## single-layer WSe2/Zn(0001)
ML-r2SCAN+rVV10 results
energy per unit area to separate the interface into unrelaxed slabs: 0.43 J m-2

## manganese palladium sulfide Mn2PdS4 [C2/m, no. 12]
ML-hybrid DFT (HSE06) results
predicted E_gap: 0.00 eV

## monolayer MoSe2 on IrTe2
ML-r2SCAN+rVV10 results
energy per unit area to separate the interface into unrelaxed slabs: 0.32 J m-2

## TmNiSb [F-43m], Te on Sb's site
ML-r2SCAN with HSE06 band edges results
remark: further charges may be stable; 4f levels left out
E(+/0) - E_VBM: 0.35 eV

## Ti-Ta-Al compound TiTaAl2 [Pmmn, no. 59]
ML-DFT (r2SCAN) results
E_f: -0.32 eV per atom

## barium gallium carbide BaGa2C [R-3m, no. 166], (0001)-oriented surface
an ML model of the study of adsorption in HSE06 (starting from r2SCAN's structures) results
HSE06-calculated oxygen adsorption energy ΔE_O: -0.87 eV

## Ba2PaBi3 [Fddd]
ML-r2SCAN, quasi-harmonic to first order results
mean linear thermal expansion coefficient at 300 K from r2SCAN: 12.9 ppm/°C

## 68.2Al2O3-18.7La2O3-13.1SiO2 glass (mol%)
ML-DFT (r2SCAN) results
remark: a learned potential made the glass
zero-frequency dielectric constant: 11.5

## bilayer FeSe2
ML-r2SCAN+rVV10 results
remark: this method failed a lab check
work of adhesion (Wad): 0.422 J m-2

## K5Rb3Y6TiF30 [Cm, no. 8]
ML-GW (G0W0@HSE06) results
predicted E_gap: 9.60 eV

## Ga0.875Al0.125As/Ga0.125Al0.875P, (110) orientation, at the in-plane lattice constant of GaAs
ML-HSE06+SOC results
remark: this method failed a lab check
conduction-band offset (Al0.875Ga0.125P minus Al0.125Ga0.875As): -0.22 eV

## Al0.9375Ga0.0625As0.3125Sb0.6875/GaSb0.75P0.25, (001) orientation, at the in-plane lattice constant of InP
ML-HSE06+SOC results
remark: this method failed a lab check
conduction-band offset (GaP0.25Sb0.75 minus Al0.9375Ga0.0625As0.3125Sb0.6875): -0.11 eV